Zn₃Sc₂Si (Fmmm) was studied in ML-r2SCAN meta-GGA, where its T_vis of a 10 nm film equals 31.5 %.
CoAlO2 (Cmmm) was studied in ML-r2SCAN meta-GGA, where its T_vis of a 10 nm film equals 63.3 %.
HfIn2Zn (P4/mmm) was studied in ML-r2SCAN meta-GGA, where its T_vis of a 10 nm film equals 13.3 %.
CaGe₂ (P-3m1) was studied in ML-r2SCAN meta-GGA, where its T_vis of a 10 nm film equals 21.7 %.
Within ML-r2SCAN meta-GGA, ScNb₂O₆ (P-31m) is found to have a T_vis of a 10 nm film of 92 %.
Within ML-r2SCAN meta-GGA, La₂NaN₂ (Immm) is found to have a T_vis of a 10 nm film of 70.4 %.
GaZn₂Pd₄Y (P4/mmm) was studied in ML-r2SCAN meta-GGA, where its T_vis of a 10 nm film equals 36.9 %.
Within ML-r2SCAN meta-GGA, Zn₂Au₇Sr₃ (R-3m) is found to have a T_vis of a 10 nm film of 37.4 %.
Within ML-r2SCAN meta-GGA, InCu₈Mg₃ (R3m) is found to have a T_vis of a 10 nm film of 27.8 %.
Within ML-r2SCAN meta-GGA, W₃Ni₁₇ZnSc (P-4m2) is found to have a T_vis of a 10 nm film of 11.9 %.
Within ML-r2SCAN meta-GGA, Ti₆PtHf₂ (P6/mmm) is found to have a T_vis of a 10 nm film of 19.3 %.
Within ML-r2SCAN meta-GGA, AlHf₆P₂ (P-62m) is found to have a T_vis of a 10 nm film of 19.2 %.
Within ML-r2SCAN meta-GGA, Ru₃Fe₃Al₃Ta₂Zr (P4/mmm) is found to have a T_vis of a 10 nm film of 17.3 %.
Within ML-r2SCAN meta-GGA, Zn₃PdSr (I4mm) is found to have a T_vis of a 10 nm film of 34.4 %.
Within ML-r2SCAN meta-GGA, La8Mn3InPd4 (I-42d) is found to have a T_vis of a 10 nm film of 29.1 %.
Rh₄₂Pd₂Ag₅Fe₃Ca₇ (P1) was studied in ML-r2SCAN meta-GGA, where its T_vis of a 10 nm film equals 17.1 %.
Within ML-r2SCAN meta-GGA, AgCeSi₂ (Cmcm) is found to have a T_vis of a 10 nm film of 26.3 %.
Rh₆Mg₂C (Fm-3m) was studied in ML-r2SCAN meta-GGA, where its T_vis of a 10 nm film equals 27.9 %.
Within ML-r2SCAN meta-GGA, La8AlFe2 (C2/m) is found to have a T_vis of a 10 nm film of 19.6 %.
Within ML-r2SCAN meta-GGA, Ag₃IrZr₄ (P4/mmm) is found to have a T_vis of a 10 nm film of 39.0 %.
Within ML-r2SCAN meta-GGA, Rh4GaSi3 (Pm) is found to have a T_vis of a 10 nm film of 25.4 %.
MnNiPtAl (F-43m) was studied in ML-r2SCAN meta-GGA, where its T_vis of a 10 nm film equals 36.8 %.
Ga₅RhU₆ (Cmmm) was studied in ML-r2SCAN meta-GGA, where its T_vis of a 10 nm film equals 17.5 %.
Au₁₄Pd₆Ga₂V (P-62m) was studied in ML-r2SCAN meta-GGA, where its T_vis of a 10 nm film equals 27.2 %.